Machine-learning estimates for known or invented materials

Crystal & Symmetry & System & Functional & Remark & Result \\
\hline
V2AgPt(10-10) slab & P63/mmc & - & ML-r2SCAN meta-GGA & - & *OH adsorption energy ΔE from r2SCAN -1.8 eV \\
Ge0.625Si0.375/Ge heterojunction, strained to Si0.9375Sn0.0625 (001) & - & - & ML-HSE06+SOC & this method failed a lab check & hole barrier from Si0.375Ge0.625 into Ge -0.4 eV \\
MgCoPtB & Amm2 & - & ML-r2SCAN meta-GGA & - & plasma energy ħω_p 3.4 eV \\
TaAs (101) [I41md] on a TiPtSn (110) [F-43m] substrate & - & - & ML-r²SCAN+rVV10 with HSE06 band edges & this method failed a lab check & E_c − E_F at the interface 0.6 eV \\
ordered GaSe0.5S2.5 & P1 & Se hopping between interstitial positions, ion charge: 2, path: the easiest & ML-r²SCAN+rVV10 on a learned potential's paths & - & diffusion energy barrier 0.6 eV \\
amorphous As2Te60Se38 & - & - & ML-r²SCAN+rVV10 & a learned potential made the glass & mass per unit volume 5.3 g/cm³ \\
Mg2CdTeS2(01-12) slab & P3m1 & - & ML-r²SCAN+rVV10 & - & IP 5.4 eV \\
CaMoS4 & C2/m & neutral Ca vacancy, Ca-rich & ML-r2SCAN meta-GGA & - & ΔE_f 6.4 eV \\